Machine-learning estimates for real and hypothetical materials (not simulated directly).

According to ML-r²SCAN+U+rVV10, Sn(AsF$_6$)$_2$ (P2$_1$) has an incompressibility of 19.3 GPa.
At the ML-r²SCAN+rVV10 level, LiBaLaSe3 (Imm2) shows an incompressibility of 44.0 GPa.
At the ML-r²SCAN level, Y$_6$GeP$_2$Se$_3$ (C2/m) shows an incompressibility of 81 GPa.
According to ML-r²SCAN+rVV10, Li$_2$Al$_2$Se$_3$S (C2) has an incompressibility of 43.4 GPa.